Surrogate-model predictions

Within estimated r2SCAN+rVV10, Fm-3m AcH2(110) on P-4m2 InGaP2(112) [zincblende (110)] (remark: this method failed a lab check: work of separation) is found to have a work of separation of 1.6 J/m2. rhombohedral AlF₃ (0001) with a CsCl-type YbPd (111) overlayer was studied in estimated r2SCAN+rVV10 (remark: this method failed a lab check: work of separation), where its work of separation equals 1.6 J/m2. Im-3m Li(100) on Pbcn Mo2C(010) was studied in estimated r2SCAN+rVV10, where its work of separation equals 2.7 J/m2. Within estimated r2SCAN+rVV10, monoclinic Bi₂O₃ (010) with a rhombohedral PdCoO₂ (011̄2) overlayer (remark: this method failed a lab check: work of separation) is found to have a work of separation of 0.5 J/m2. P6/mmm SrPd5(10-10) on P6/mmm LaZn5(11-21) was studied in estimated r2SCAN+rVV10, where its work of separation equals 3.8 J/m2. Within estimated r2SCAN+rVV10, cubic Na₂S (110) with a hexagonal Hf₅Al₃N (101̄0) overlayer (remark: this method failed a lab check: work of separation) is found to have a work of separation of 1 J/m2. orthorhombic perovskite LaCrO₃ (001) with a C49 HfGe₂ (001) overlayer was studied in estimated r2SCAN+rVV10 (remark: this method failed a lab check: work of separation), where its work of separation equals 1.6 J/m2. Within estimated r2SCAN+rVV10, face-centered cubic Th (111) with a tetragonal TiAl₃ (112) overlayer is found to have a work of separation of 2.6 J/m2. Within estimated r2SCAN+rVV10, orthorhombic K₂SO₄ (100) with a tetragonal Mo₅Ge₃ (101) overlayer (remark: this method failed a lab check: work of separation) is found to have a work of separation of 0.5 J/m2. trigonal SrMg₂N₂ (0001) with an orthorhombic Ag₃Sn (001) overlayer was studied in estimated r2SCAN+rVV10 (remark: this method failed a lab check: work of separation), where its work of separation equals 1.1 J/m2. Within estimated r2SCAN+rVV10, α-Ga (111) with a face-centered cubic Pt (100) overlayer is found to have a work of separation of 4.3 J/m2. Pm-3m ScPt3(111) on P6/mmm SrPd5(0001) was studied in estimated r2SCAN+rVV10, where its work of separation equals 3.6 J/m2.